Machine-learning estimates, not calculations

formula  functional  remark  separation work [J m⁻²]
platinum(110) [Fm-3m] on calcium hydride chloride (001) [P4/nmm]  ML-predicted r2SCAN+rVV10  this method failed a lab check: work of separation  0.68